Learned estimates of DFT results (not first-principles results).

Yttrium vacancy migration in YSF (yttrium fluorosulfide) (No. 166) (ion charge: 3, path: the easiest) was studied in ML-r²SCAN on a learned potential's paths, where its diffusion barrier equals 2.10 eV.

Lead vacancy migration in Pb2FeSnO6 (No. 107) (ion charge: 2, path: the easiest) was studied in ML-HSE06 on a learned potential's paths, where its diffusion barrier equals 2.52 eV.

Calcium vacancy migration in Sr4Ca6Sn5 (No. 115) (ion charge: 2, path: the easiest) was studied in ML-HSE06 on a learned potential's paths, where its diffusion barrier equals 0.61 eV.

Oxygen vacancy migration in Bi3ScO6 (No. 206) (ion charge: -2, path: the easiest) was studied in ML-HSE06 on a learned potential's paths, where its diffusion barrier equals 0.64 eV.

Oxygen vacancy migration in YAlO3 (yttrium orthoaluminate) (No. 73) (ion charge: -2, path: the easiest) was studied in ML-r²SCAN on a learned potential's paths, where its diffusion barrier equals 0.70 eV.

Within ML-HSE06 on a learned potential's paths, oxygen vacancy migration in ScPO4 (scandium phosphate) (No. 13) (ion charge: -2, path: the easiest) is found to have a diffusion barrier of 0.76 eV.

Within ML-r²SCAN on a learned potential's paths, O migration by the vacancy mechanism in Sr3Si2O7 (I4/mmm) (charge: -2, path: the easiest) is found to have a diffusion barrier of 0.81 eV.

Oxygen vacancy migration in RhY3O6 (No. 206) (ion charge: -2, path: the easiest) was studied in ML-r²SCAN on a learned potential's paths, where its diffusion barrier equals 1.09 eV.